Neural-network predictions:

K2Na2Sm4Nb2O13 (C2/c); ML-r²SCAN; electron effective mass m* 6.7 m0
HgGa₂NaCs₃F₁₂ (F-43m); ML-r²SCAN; electron effective mass m* 0.72 m0
GaInCa₂Te₅ (Cmc2₁); ML-r²SCAN+rVV10; electron effective mass m* 0.33 m0
K2AcUSe4 (P2/m); ML-r²SCAN+rVV10; electron effective mass m* 0.51 m0
Rb₃NaRe₆C₆N₆S₈ (Pmna); ML-r²SCAN; electron effective mass m* 8.5 m0
RuZrO₄ (C2/m); ML-r²SCAN+U; electron effective mass m* 2.9 m0
Sc(CH3ON)2(HCO2)3 (C2); ML-r²SCAN; electron effective mass m* 9.1 m0
Al₄Ba₄Se₅S₅ (I4/m); ML-r²SCAN+rVV10; electron effective mass m* 1.09 m0
CdCa₂I₆ (P-31m); ML-r²SCAN+rVV10; electron effective mass m* 0.63 m0
NbMn₇Ge₁₆O₄₈ (Pmna); ML-r²SCAN; electron effective mass m* 3.8 m0
Cs2Ag2CdAs2 (C2/m); ML-r²SCAN+rVV10; electron effective mass m* 0.41 m0
AgIn₂K₂F₉ (R-3m); ML-r²SCAN; electron effective mass m* 0.57 m0
BaCl₂O₆ (C2/c); ML-r²SCAN; electron effective mass m* 2.9 m0
GaYSr₃O₆ (R-3c); ML-r²SCAN+U; electron effective mass m* 0.41 m0
Sr7Mg3TeO9 (Cmmm); ML-r²SCAN; electron effective mass m* 0.43 m0
Au₄Fe₃LiF₂₀ (P-1); ML-r²SCAN+U+rVV10; electron effective mass m* 6.0 m0
USr₂Rb₃S₆ (C2/m); ML-r²SCAN+rVV10; electron effective mass m* 7.6 m0
CuSi₃SbS₈ (Cc); ML-r²SCAN; electron effective mass m* 1.71 m0
HgP₂ (P2₁/c); ML-r²SCAN; electron effective mass m* 0.202 m0
RbKGa2Br8 (R-3); ML-r²SCAN+rVV10; electron effective mass m* 0.47 m0
YGd₃O₆ (Pmm2); ML-r²SCAN; electron effective mass m* 0.80 m0
HfBe4C3N4O6 (C2/c); ML-r²SCAN+rVV10; electron effective mass m* 2.21 m0
Na₂KAsS₄ (I-42m); ML-r²SCAN+rVV10; electron effective mass m* 0.73 m0
Ba2ZnSi4B2O14 (Pm); ML-r²SCAN; electron effective mass m* 0.52 m0
Al₂InTlCl₈ (P2₁/m); ML-r²SCAN+rVV10; electron effective mass m* 1.72 m0
AuCsPSe₂S (C2/m); ML-r²SCAN+rVV10; electron effective mass m* 0.41 m0
HfCs₂F₂Br₄ (I4/mmm); ML-r²SCAN+rVV10; electron effective mass m* 2.24 m0
C₁₀H₄Br₅NO₂S (P-1); ML-r²SCAN+rVV10; electron effective mass m* 6.0 m0
In₂MgF₄ (C2/c); ML-r²SCAN; electron effective mass m* 0.53 m0
WMnBa₁₁C₄N₁₀ (Cmmm); ML-r²SCAN; electron effective mass m* 1.32 m0
V₂NpY₃Ba₄P₂N₁₄ (P-1); ML-r²SCAN; electron effective mass m* 7.9 m0
Cs5BrCl4 (C2/m); ML-r²SCAN+rVV10; electron effective mass m* 0.43 m0